Machine-learning estimates, not calculations

| Formula | Functional | Remark | Work of separation [J m⁻²] |
|---|---|---|---|
| Cu(110) (Fm-3m)/NaCl(110) (Fm-3m) interface | surrogate r2SCAN+rVV10 | this method failed a lab check: work of separation | 0.59 |
| YN(100) (Fm-3m)/NaBr(110) (Fm-3m) interface | surrogate r2SCAN+rVV10 | - | 0.37 |